Hint: NaCd<sub>4</sub>As<sub>2.7</sub>P<sub>0.3</sub> has an ML-estimated band gap energy of 0.8 eV.